Estimates, from a fitted model

Columns: ML-estimated fundamental band gap [eV]; ML-estimated room-temperature thermal conductivity [W/mK]; ML-estimated Debye temperature [K]
GeSe₃Sn₂ 0.92 0.90 194
Mg₀.₃₅Cu₂.₆₅NO₀.₃₉₆ 1.28 2.45 316
Ga₀.₈₃₂In₀.₁₆₈As₀.₁₃Sb₀.₈₇ (No. 216) 0.56 5.0 259
F-43m Al0.1Ga0.9N 3.47 34.6 635
NaBTe3 1.41 1.07 151
Hg₄Se₃ 0.80 0.470 126
Nd9Hf2Si3Ag3S25 2.32 0.75 283
HoNaSe2 3.11 2.72 246
CoRhO₃ 1.15 8.8 448
Gd₁₆Si₃O₃₀ 5.84 2.21 400
Tl₄SiS₄ (No. 9) 2.12 0.418 124
SrZr(AsS₄)₂ 2.05 1.15 240
CuMg2FeTe4 1.04 2.78 187
CrOBr₀.₉₄Cl₀.₀₆ 2.12 7.0 282
Pr₃AuO₆ 2.35 2.26 341
CAsO 3.41 5.4 164
Cu₂Zn₀.₄₆Cd₀.₅₄SnS₄ 1.39 2.80 285
BaSrSc4O8 5.34 2.67 523
Hf₀.₆Zr₀.₄S₂ 1.79 5.6 242
KNaPrTaO5 4.52 1.51 356
LiInS₁.₁Se₀.₉ (No. 166) 2.76 2.77 253
Cd₀.₂₅Be₀.₇₅SnAs₂ 0.90 3.05 308
Mg₀.₃₇Zn₀.₆₃WO₄ 3.93 2.87 394
Li₂Al₂SiS₆ 4.43 2.65 375
CdCu₂P₂S₆ 2.41 1.18 253
CdGaSbTe (No. 160) 0.94 4.26 203
LiBr₀.₄₄I₀.₅₆ 6.12 0.90 212
CaLi(BSe₂)₃ (No. 9) 2.70 1.60 206
Cu₁.₈₃₁₅Ag₀.₀₁₈₅Zn₀.₆₆Cd₀.₄₄SnS₄.₁ (No. 82) 1.39 2.77 286
Y₄InSbS₉ 1.96 0.84 292
InSb₂Se₄Cl 1.37 0.68 177
Cmcm CsDyZnSe2.7S0.3 2.51 0.85 185